Learned estimates of DFT results:

With ML-r2SCAN, we obtain for Ti4SiP in P4/mcc a plasma frequency of 3.25 eV.
Calculations on ErCu8Ag2 in C2/m with ML-r2SCAN yield a plasma frequency of 5.02 eV.
With ML-r2SCAN+rVV10, we obtain for calcium iron carbide (CaFeC) in P4/nmm a plasma frequency of 1.67 eV.
Calculations on the Sr-Mn-Co-Bi compound Sr2MnCo4Bi3 in P-4m2 with ML-r2SCAN yield a plasma frequency of 1.92 eV.
Calculations on Mg2Ti2Zn2NiPt in P-3 with ML-r2SCAN yield a plasma frequency of 2.30 eV.
Calculations on ScVSi in P4/nmm with ML-r2SCAN yield a plasma frequency of 3.23 eV.
With ML-r2SCAN, we obtain for the Co-V-Ta compound Co4VTa5 in P4/mmm a plasma frequency of 3.81 eV.
With ML-r2SCAN, we obtain for the Ca-Zr-Ta-Pd compound CaZr4Ta4Pd4 in I4/mmm a plasma frequency of 3.78 eV.
With ML-r2SCAN, we obtain for the Mg-Zr-Cu compound Mg3ZrCu2 in Pmc21 a plasma frequency of 3.31 eV.
With ML-r2SCAN+rVV10, we obtain for calcium nickel arsenide (Ca4Ni3As8) in P-4m2 a plasma frequency of 4.40 eV.
Calculations on Sr2AuGa3Ge4 in P-4m2 with ML-r2SCAN yield a plasma frequency of 5.27 eV.
With ML-r2SCAN, we obtain for La10Co5Cu5Si8Ge12 in P-6m2 a plasma frequency of 2.12 eV.